Surrogate-model predictions

According to ML-estimated HSE06 hybrid DFT, Ga on B's site next to Sc on B's site in BN in F-43m has an Eb (energy released on pairing) for Ga(B)⁰ + Sc(B)⁰ -> (Ga(B)–Sc(B))⁰ of -0.24 eV.

According to estimated HSE06 hybrid DFT, the I(N)–Mn(Ga) center in wurtzite GaN has an Eb (energy released on pairing) for I(N)²⁺ + Mn(Ga)⁻ -> (I(N)–Mn(Ga))⁺ of 1.62 eV.

According to ML-HSE06 hybrid DFT, the Beᵢ–Mnᵢ center in CaF₂ in Fm3̄m has an Eb (energy released on pairing) for Beᵢ²⁺ + Mnᵢ⁺ -> (Beᵢ–Mnᵢ)³⁺ of -0.49 eV.

At the ML-estimated HSE06 hybrid DFT level, the Na(Mo)–Sc(Mo) center in 2H-MoS₂ in P6₃/mmc shows an Eb (energy released on pairing) for Na(Mo)⁻ + Sc(Mo)⁻ + h⁺ -> (Na(Mo)–Sc(Mo))⁻ of 0.81 eV.

At the ML-predicted HSE06 hybrid DFT level, the B(Si)–Sn(Si) center in β-Si₃N₄ shows an Eb (energy released on pairing) for Fermi level at the valence band maximum of 0.32 eV.

At the estimated HSE06 hybrid DFT level, the Ge(La)–Re(La) center in A-La₂O₃ shows an Eb (energy released on pairing) for Fermi level at the conduction band minimum of -0.29 eV.

At the estimated HSE06 hybrid DFT level, the N(Si)–Oᵢ center in 4H-SiC shows an Eb (energy released on pairing) for N(Si)⁻ + Oᵢ⁰ -> (N(Si)–Oᵢ)⁻ of 2.45 eV.

According to surrogate HSE06 hybrid DFT, the Mg(Zr)–Sn(Zr) center in baddeleyite (ZrO₂) has an Eb (energy released on pairing) for neutral pair from neutral constituents of 0.32 eV.